Machine-learning estimates, not calculations

Sc(0001) on MoO2(100) (tugarinovite structure)
functional: ML-predicted r2SCAN+rVV10
remark: this method has passed no lab check, and failed one on pairs that react
W_sep: 3.8 J/m2

Pm-3m ZrRh3(100) on Fd-3m ZrW2(100)
functional: ML-predicted r2SCAN+rVV10
W_sep: 5.8 J/m2

Fm-3m InTe(100) on Pm-3n Nb3Sn(110)
functional: ML-predicted r2SCAN+rVV10
W_sep: 2.6 J/m2

Sc(0001) deposited on rhombohedral trifluoride-type AlF3(11−20)
functional: ML-predicted r2SCAN+rVV10
remark: this method failed a lab check: a work of adhesion's change between two substrates
W_sep: 1.3 J/m2

Au(111) deposited on trigonal boria-type B2O3(01−11)
functional: ML-predicted r2SCAN+rVV10
remark: this method failed a lab check: a work of adhesion's change between two substrates
W_sep: 0.3 J/m2

P63/mmc Ti(10-10) on Fm-3m Rh(111)
functional: ML-predicted r2SCAN+rVV10
W_sep: 5.9 J/m2

hexagonal Cr2AlC(10-10)/tetragonal Hf2Ge(101)
functional: ML-predicted r2SCAN+rVV10
W_sep: 2.6 J/m2

face-centered cubic Pt(100)/hexagonal CdS(0001)A
functional: ML-predicted r2SCAN+rVV10
remark: this method failed a lab check: work of separation
W_sep: 2.1 J/m2

hexagonal Zr(10-10)/monoclinic Nb2Se(001)
functional: ML-predicted r2SCAN+rVV10
W_sep: 2.4 J/m2

rhombohedral LaAlO3(10-14)/cubic BeSe(110)
functional: ML-predicted r2SCAN+rVV10
W_sep: 1.9 J/m2

cubic Ge(111)/tetragonal K2PdCl4(100)
functional: ML-predicted r2SCAN+rVV10
W_sep: 0.3 J/m2

cubic Fe4N(100)/cubic TmAu(100)
functional: ML-predicted r2SCAN+rVV10
W_sep: 3.2 J/m2